Crystal & Symmetry & Case & Method & Remark & Result \\
\hline
GaAs$_{0.375}$P$_{0.5}$Sb$_{0.125}$/GaP$_{0.4375}$As$_{0.5625}$ heterojunction, (110) orientation, at the in-plane lattice constant of GaAs & - & - & ML-HSE06 with spin–orbit coupling & this method failed a lab check & valence band lineup (GaAs$_{0.375}$P$_{0.5}$Sb$_{0.125}$ measured from GaAs$_{0.5625}$P$_{0.4375}$) 0.13 eV \\
Ba$_8$Mo$_2$Au$_3$ & C2/m & point defect V$_{Au}^{0}$, Au-rich & ML-r2SCAN meta-GGA & - & formation energy E$_f$ 1.37 eV \\
glassy Ge$_{40}$Se$_{47}$Sn$_{13}$ & - & - & ML-r²SCAN with HSE06's shift & a learned potential made the glass; this method failed a lab check & predicted E$_{Tauc}$ 0.72 eV \\
glassy B$_{0.72}$Si$_{0.15}$Ti$_{0.08}$Al$_{0.05}$O$_{1.615}$ & - & - & ML-r²SCAN with HSE06's shift & a learned potential made the glass; this method failed a lab check & predicted E$_{Tauc}$ 5.10 eV \\
Hf5Si3 on Si(001), with segregated Sb & - & - & ML-r2SCAN meta-GGA & - & interfacial energy 1.08 J/m^2 \\
HfO$_2$/largely disordered AlCr interface & - & - & ML-r2SCAN meta-GGA & a learned potential made the glass; this method failed a lab check & effective work function 3.54 eV \\
ReRuOs & Ama2 & (1 0 1) face & ML-r2SCAN meta-GGA & - & work function 4.85 eV \\
Pt2Ga3 on AlP(110) & - & - & ML-r2SCAN meta-GGA & - & interfacial energy 0.90 J/m^2 \\